According to ML-r²SCAN+rVV10, AlS in bilayer form (remark: this method failed a lab check) has a work of separation of 0.225 J/m².

According to ML-r²SCAN+rVV10, bilayer FeOI (remark: this method failed a lab check) has a work of separation of 0.258 J/m².

At the ML-r²SCAN+rVV10 level, bilayer MgCl2 (remark: this method failed a lab check) shows a work of separation of 0.168 J/m².

At the ML-r²SCAN+rVV10 level, PbF4 in bilayer form (remark: this method failed a lab check) shows a work of separation of 0.437 J/m².

According to ML-r²SCAN+rVV10, TaFeSe3 in bilayer form (remark: this method failed a lab check) has a work of separation of 0.314 J/m².

According to ML-r²SCAN+rVV10, ZnP2O4 in bilayer form (remark: this method failed a lab check) has a work of separation of 0.321 J/m².

At the ML-r²SCAN+rVV10 level, TaTe4I in bilayer form (remark: this method failed a lab check) shows a work of separation of 0.289 J/m².

At the ML-r²SCAN+rVV10 level, NbFeTe2 in bilayer form (remark: this method failed a lab check) shows a work of separation of 0.356 J/m².

According to ML-r²SCAN+rVV10, MoCu2S4 in bilayer form (remark: this method failed a lab check) has a work of separation of 0.282 J/m².

At the ML-r²SCAN+rVV10 level, FrCSeO3F3 in bilayer form (remark: this method failed a lab check) shows a work of separation of 0.169 J/m².

According to ML-r²SCAN+rVV10, bilayer MnS2 (remark: this method failed a lab check) has a work of separation of 0.301 J/m².

According to ML-r²SCAN+rVV10, bilayer TaSe2 (remark: this method failed a lab check) has a work of separation of 0.359 J/m².

According to ML-r²SCAN+rVV10, Mg2Al2Se5 in bilayer form (remark: this method failed a lab check) has a work of separation of 0.239 J/m².

According to ML-r²SCAN+rVV10, TcO3F in bilayer form (remark: this method failed a lab check) has a work of separation of 0.277 J/m².

At the ML-r²SCAN+rVV10 level, TaGeTe3 in bilayer form (remark: this method failed a lab check) shows a work of separation of 0.330 J/m².

According to ML-r²SCAN+rVV10, MgBr2 in bilayer form (remark: this method failed a lab check) has a work of separation of 0.175 J/m².

According to ML-r²SCAN+rVV10, PtTeSe4 in bilayer form (remark: this method failed a lab check) has a work of separation of 0.326 J/m².

At the ML-r²SCAN+rVV10 level, BiSe2 in bilayer form (remark: this method failed a lab check) shows a work of separation of 0.338 J/m².

According to ML-r²SCAN+rVV10, Mg2Al2Te5 in bilayer form (remark: this method failed a lab check) has a work of separation of 0.227 J/m².

According to ML-r²SCAN+rVV10, GdI3 in bilayer form (remark: this method failed a lab check) has a work of separation of 0.200 J/m².

At the ML-r²SCAN+rVV10 level, ZrTeS4 in bilayer form (remark: this method failed a lab check) shows a work of separation of 0.254 J/m².

At the ML-r²SCAN+rVV10 level, Ge2PO5(OH) in bilayer form (remark: this method failed a lab check) shows a work of separation of 0.278 J/m².

According to ML-r²SCAN+rVV10, bilayer RhOCl (remark: this method failed a lab check) has a work of separation of 0.265 J/m².

At the ML-r²SCAN+rVV10 level, 2L-GeIn2S4 (SG 160) (remark: this method failed a lab check) shows a work of separation of 0.353 J/m².

According to ML-r²SCAN+rVV10, Al2Pd2O5(OH)4 in bilayer form (remark: this method failed a lab check) has a work of separation of 0.738 J/m².

At the ML-r²SCAN+rVV10 level, bilayer ThZrS6 (remark: this method failed a lab check) shows a work of separation of 0.303 J/m².

According to ML-r²SCAN+rVV10, WCu2S4 in bilayer form (remark: this method failed a lab check) has a work of separation of 0.277 J/m².

According to ML-r²SCAN+rVV10, bilayer AgBiAs2Te6 (remark: this method failed a lab check) has a work of separation of 0.347 J/m².

At the ML-r²SCAN+rVV10 level, bilayer TaTcTe4 (remark: this method failed a lab check) shows a work of separation of 0.346 J/m².

At the ML-r²SCAN+rVV10 level, bilayer FeI2 (remark: this method failed a lab check) shows a work of separation of 0.216 J/m².

According to ML-r²SCAN+rVV10, bilayer RhNiSe4 (remark: this method failed a lab check) has a work of separation of 0.672 J/m².

At the ML-r²SCAN+rVV10 level, CoPtSe4 in bilayer form (remark: this method failed a lab check) shows a work of separation of 0.615 J/m².